| formula | method | remark | result |
|---|---|---|---|
| a-Ga$_{2}$N$_{2}$O$_{7}$ deposited on 1L-WSe$_{2}$ | ML-r2SCAN with hybrid band edges | a learned potential made the glass; this method failed a lab check | conduction band discontinuity (Ga$_{2}$N$_{2}$O$_{7}$ relative to WSe$_{2}$) 0.34 eV |
| a-Ti$_{0.8}$Ta$_{0.2}$O$_{2.1}$ deposited on Si | ML-r2SCAN with hybrid band edges | a learned potential made the glass; this method failed a lab check | conduction band discontinuity (Ti$_{0.8}$Ta$_{0.2}$O$_{2.1}$ relative to Si) 0.19 eV |
| amorphous Ti0.8Sn0.2O1.2 on 4H-SiC | ML-r2SCAN with hybrid band edges | a learned potential made the glass; this method failed a lab check | conduction band discontinuity (Ti$_{0.8}$Sn$_{0.2}$O$_{1.2}$ relative to 4H-SiC) -0.50 eV |
| amorphous Er0.8Hf0.2O1.16N0.29 on 4H-SiC | ML-r2SCAN with hybrid band edges | a learned potential made the glass; this method failed a lab check; 4f levels left out | conduction band discontinuity (Er$_{0.8}$Hf$_{0.2}$O$_{1.16}$N$_{0.29}$ relative to 4H-SiC) -0.03 eV |
| a-Ga$_{2}$O$_{3}$ deposited on 4H-SiC | ML-r2SCAN with hybrid band edges | a learned potential made the glass; this method failed a lab check | conduction band discontinuity (Ga$_{2}$O$_{3}$ relative to 4H-SiC) -1.06 eV |
| a-Hf$_{0.8}$Si$_{0.2}$O$_{2}$ deposited on 1L-WSe$_{2}$ | ML-r2SCAN with hybrid band edges | a learned potential made the glass; this method failed a lab check | conduction band discontinuity (Hf$_{0.8}$Si$_{0.2}$O$_{2}$ relative to WSe$_{2}$) 1.56 eV |
| amorphous HfTiO4 on monolayer MoS2 | ML-r2SCAN with hybrid band edges | a learned potential made the glass; this method failed a lab check | conduction band discontinuity (HfTiO$_{4}$ relative to MoS$_{2}$) 1.13 eV |
| a-GeO$_{1.22}$N$_{0.52}$ deposited on GaN | ML-r2SCAN with hybrid band edges | a learned potential made the glass; this method failed a lab check | conduction band discontinuity (Ge$_{1}$O$_{1.22}$N$_{0.52}$ relative to GaN) 0.66 eV |
| a-Si$_{0.8}$Y$_{0.2}$O$_{1.9}$ deposited on Si$_{3}$Ge | ML-r2SCAN with hybrid band edges | a learned potential made the glass; this method failed a lab check | conduction band discontinuity (Si$_{0.8}$Y$_{0.2}$O$_{1.9}$ relative to Si$_{3}$Ge) 2.94 eV |
| a-Ta$_{0.9}$Si$_{0.1}$O$_{2.45}$ deposited on 1L-MoSe$_{2}$ | ML-r2SCAN with hybrid band edges | a learned potential made the glass; this method failed a lab check | conduction band discontinuity (Ta$_{0.9}$Si$_{0.1}$O$_{2.45}$ relative to MoSe$_{2}$) 0.65 eV |
| a-Ge$_{0.6}$Pr$_{0.4}$O$_{1.8}$ deposited on SiGe$_{3}$ | ML-r2SCAN with hybrid band edges | a learned potential made the glass; this method failed a lab check; 4f levels left out | conduction band discontinuity (Ge$_{0.6}$Pr$_{0.4}$O$_{1.8}$ relative to SiGe$_{3}$) 1.67 eV |
| a-Nb$_{2}$O$_{5}$ deposited on SiGe | ML-r2SCAN with hybrid band edges | a learned potential made the glass; this method failed a lab check | conduction band discontinuity (Nb$_{2}$O$_{5}$ relative to SiGe) 0.41 eV |
| a-YTaO$_{4}$ deposited on 4H-SiC | ML-r2SCAN with hybrid band edges | a learned potential made the glass; this method failed a lab check | conduction band discontinuity (YTaO$_{4}$ relative to 4H-SiC) 0.25 eV |
| a-Pr$_{0.8}$Si$_{0.2}$O$_{1.16}$N$_{0.29}$ deposited on GaN | ML-r2SCAN with hybrid band edges | a learned potential made the glass; this method failed a lab check; 4f levels left out | conduction band discontinuity (Pr$_{0.8}$Si$_{0.2}$O$_{1.16}$N$_{0.29}$ relative to GaN) 1.43 eV |
| a-Y$_{0.7}$Ta$_{0.3}$O$_{1.8}$ deposited on 4H-SiC | ML-r2SCAN with hybrid band edges | a learned potential made the glass; this method failed a lab check | conduction band discontinuity (Y$_{0.7}$Ta$_{0.3}$O$_{1.8}$ relative to 4H-SiC) 0.21 eV |
| a-Ti$_{0.7}$Nb$_{0.3}$O$_{2.15}$ deposited on InP | ML-r2SCAN with hybrid band edges | a learned potential made the glass; this method failed a lab check | conduction band discontinuity (Ti$_{0.7}$Nb$_{0.3}$O$_{2.15}$ relative to InP) 1.26 eV |
| a-Al$_{2}$Sn$_{2}$O$_{5}$ deposited on GaN | ML-r2SCAN with hybrid band edges | a learned potential made the glass; this method failed a lab check | conduction band discontinuity (Al$_{2}$Sn$_{2}$O$_{5}$ relative to GaN) 0.14 eV |
| a-In$_{0.7}$Lu$_{0.3}$O$_{0.91}$N$_{0.39}$ deposited on 4H-SiC | ML-r2SCAN with hybrid band edges | a learned potential made the glass; this method failed a lab check | conduction band discontinuity (In$_{0.7}$Lu$_{0.3}$O$_{0.91}$N$_{0.39}$ relative to 4H-SiC) -1.85 eV |
| a-Ti$_{0.7}$Si$_{0.3}$O$_{2}$ deposited on 1L-MoSe$_{2}$ | ML-r2SCAN with hybrid band edges | a learned potential made the glass; this method failed a lab check | conduction band discontinuity (Ti$_{0.7}$Si$_{0.3}$O$_{2}$ relative to MoSe$_{2}$) 0.41 eV |
| a-Ga$_{0.8}$N$_{0.2}$O$_{1.5}$ deposited on SiGe | ML-r2SCAN with hybrid band edges | a learned potential made the glass; this method failed a lab check | conduction band discontinuity (Ga$_{0.8}$N$_{0.2}$O$_{1.5}$ relative to SiGe) -0.04 eV |
| amorphous Si0.7Hf0.3O2 on monolayer MoTe2 | ML-r2SCAN with hybrid band edges | a learned potential made the glass; this method failed a lab check | conduction band discontinuity (Si$_{0.7}$Hf$_{0.3}$O$_{2}$ relative to MoTe$_{2}$) 2.16 eV |
| a-Hf$_{0.9}$Mg$_{0.1}$O$_{1.9}$ deposited on 1L-MoS$_{2}$ | ML-r2SCAN with hybrid band edges | a learned potential made the glass; this method failed a lab check | conduction band discontinuity (Hf$_{0.9}$Mg$_{0.1}$O$_{1.9}$ relative to MoS$_{2}$) 2.49 eV |
| a-Dy$_{0.8}$Ba$_{0.2}$O$_{1.4}$ deposited on GaN | ML-r2SCAN with hybrid band edges | a learned potential made the glass; this method failed a lab check; 4f levels left out | conduction band discontinuity (Dy$_{0.8}$Ba$_{0.2}$O$_{1.4}$ relative to GaN) 1.35 eV |
| a-La$_{0.6}$Tm$_{0.4}$O$_{1.5}$ deposited on GaN | ML-r2SCAN with hybrid band edges | a learned potential made the glass; this method failed a lab check; 4f levels left out | conduction band discontinuity (La$_{0.6}$Tm$_{0.4}$O$_{1.5}$ relative to GaN) 1.63 eV |
| a-Mg$_{0.6}$Hf$_{0.4}$O$_{1.4}$ deposited on GaP | ML-r2SCAN with hybrid band edges | a learned potential made the glass; this method failed a lab check | conduction band discontinuity (Mg$_{0.6}$Hf$_{0.4}$O$_{1.4}$ relative to GaP) 1.42 eV |
| a-Lu$_{0.9}$Al$_{0.1}$O$_{1.09}$N$_{0.27}$ deposited on GaN | ML-r2SCAN with hybrid band edges | a learned potential made the glass; this method failed a lab check | conduction band discontinuity (Lu$_{0.9}$Al$_{0.1}$O$_{1.09}$N$_{0.27}$ relative to GaN) 1.12 eV |
| amorphous Al2Be2O5 on GaP | ML-r2SCAN with hybrid band edges | a learned potential made the glass; this method failed a lab check | conduction band discontinuity (Al$_{2}$Be$_{2}$O$_{5}$ relative to GaP) 2.24 eV |
| a-Hf$_{0.9}$Si$_{0.1}$O$_{2}$ deposited on GaN | ML-r2SCAN with hybrid band edges | a learned potential made the glass; this method failed a lab check | conduction band discontinuity (Hf$_{0.9}$Si$_{0.1}$O$_{2}$ relative to GaN) 2.10 eV |
| a-La$_{0.5}$Si$_{0.5}$O$_{0.7}$N$_{0.7}$ deposited on GaN | ML-r2SCAN with hybrid band edges | a learned potential made the glass; this method failed a lab check | conduction band discontinuity (La$_{0.5}$Si$_{0.5}$O$_{0.7}$N$_{0.7}$ relative to GaN) 1.59 eV |
| a-Y$_{0.9}$Nb$_{0.1}$O$_{1.6}$ deposited on 3C-SiC | ML-r2SCAN with hybrid band edges | a learned potential made the glass; this method failed a lab check | conduction band discontinuity (Y$_{0.9}$Nb$_{0.1}$O$_{1.6}$ relative to 3C-SiC) 2.47 eV |
| a-Sn$_{0.6}$Zr$_{0.4}$O$_{2}$ deposited on GaN | ML-r2SCAN with hybrid band edges | a learned potential made the glass; this method failed a lab check | conduction band discontinuity (Sn$_{0.6}$Zr$_{0.4}$O$_{2}$ relative to GaN) -0.27 eV |
| a-Zn$_{0.6}$N$_{0.4}$O$_{1.6}$ deposited on GaN | ML-r2SCAN with hybrid band edges | a learned potential made the glass; this method failed a lab check | conduction band discontinuity (Zn$_{0.6}$N$_{0.4}$O$_{1.6}$ relative to GaN) 1.62 eV |